Learned estimates of DFT results for real and hypothetical materials:

formula, space group, system, theory, remark, (0/-) thermodynamic transition level below the conduction band edge [eV]
Sn2TeSe, Cmce, Li on Sn's site, ML-DD-RSH-CAM, further charges may be stable, 0.40
Mg4Ag8SnGe3S16, R3m, substitutional P on the S site (P_S), ML-DD-RSH-CAM, further charges may be stable, 0.92
MgAs2, I4122, substitutional Ca on the As site (Ca_As), ML-HSE06, further charges may be stable, 0.70
SiP2O7, P63/m, substitutional Nb on the Si site (Nb_Si), ML-DD-RSH-CAM, further charges may be stable, 3.24
BaSrAg2As2, P-3m1, substitutional C on the As site (C_As), ML-HSE06, further charges may be stable, 0.57
GeF4, I4/mmm, substitutional Pd on the Ge site (Pd_Ge), ML-r²SCAN+rVV10 with HSE06 band edges, further charges may be stable, 2.61
ScOCl, Pmmn, substitutional N on the O site (N_O), ML-r²SCAN+rVV10 with HSE06 band edges, further charges may be stable, 4.23
MgCd4Te5, R3m, O on Te's site, ML-HSE06, further charges may be stable, 0.01
Mg2Si, Fm-3m, substitutional Li on the Mg site (Li_Mg), ML-r²SCAN with HSE06 band edges, further charges may be stable, 0.53
PbSnO3, I4/m, substitutional Ni on the Sn site (Ni_Sn), ML-HSE06, further charges may be stable, 2.10
Mg2TaN3, C2/m, substitutional Li on the Mg site (Li_Mg), ML-HSE06, further charges may be stable, 2.22
CaMg(AsO4)F, C2/c, Al on Mg's site, ML-r²SCAN with HSE06 band edges, further charges may be stable, 1.11
ordered Ge0.5Si0.5O2, P3121, substitutional Sb on the O site (Sb_O), ML-r²SCAN with HSE06 band edges, further charges may be stable, 2.04
AgSbAl2O4, I-42m, O vacancy defect (Vac_O), ML-DD-RSH-CAM, further charges may be stable, 0.29
ZnBeTe2, Pmn21, substitutional Pt on the Be site (Pt_Be), ML-r²SCAN+rVV10 with HSE06 band edges, further charges may be stable, 1.56
Ge3ZrO8, P1, Ge vacancy defect (Vac_Ge), ML-HSE06, further charges may be stable, 2.96
Sr3Sm3Ge2SbO14, P321, substitutional Al on the Ge site (Al_Ge), ML-r²SCAN with HSE06 band edges, further charges may be stable; 4f levels left out, 4.36
Rb6NaYZr2As6, Ibam, C on As's site, ML-HSE06, further charges may be stable, 0.91
Cu2TiO4, Fddd, O vacancy defect (Vac_O), ML-DD-RSH-CAM, further charges may be stable, 1.22
Bi3(TeO6)(AlO3), P63, substitutional N on the O site (N_O), ML-DD-RSH-CAM, further charges may be stable, 2.92
BaPdTe, I41md, interstitial H (H_i), ML-HSE06, further charges may be stable, 0.60
SnO2, R-3m, N on O's site, ML-DD-RSH-CAM, further charges may be stable, 1.15
Ba2YGaO5, Imma, Br on O's site, ML-DD-RSH-CAM, further charges may be stable, 0.84
alpha-GaF3, -, interstitial H (H_i), ML-HSE06, further charges may be stable, 1.35
Lu2O2S, P-3m1, S-on-O antisite (S_O), ML-r²SCAN with HSE06 band edges, further charges may be stable, 0.01
CsAs2Se3, Pnma, substitutional O on the Se site (O_Se), ML-DD-RSH-CAM, further charges may be stable, 0.21
YWN3, C2/c, substitutional Zn on the W site (Zn_W), ML-r²SCAN with HSE06 band edges, further charges may be stable, 1.91
ZnCO3, R-3c, substitutional Cu on the Zn site (Cu_Zn), ML-HSE06, further charges may be stable, 2.34
BeCdSi2P4, I-4, substitutional Al on the Si site (Al_Si), ML-r²SCAN with HSE06 band edges, further charges may be stable, 1.95
Cu2MgSiSe3S, Cm, S vacancy defect (Vac_S), ML-HSE06, further charges may be stable, 0.40
AlN, P63mc, Mn on Al's site, ML-r²SCAN with HSE06 band edges, further charges may be stable, 3.09
Ba3AuO4, Cmmm, substitutional Mg on the O site (Mg_O), ML-r²SCAN with HSE06 band edges, further charges may be stable, 0.66